Estimated by a model fitted to DFT

Within surrogate r2SCAN+rVV10, tetragonal niobium arsenide (001)/bcc molybdenum(110) is found to have a work of separation of 4.94 J m⁻².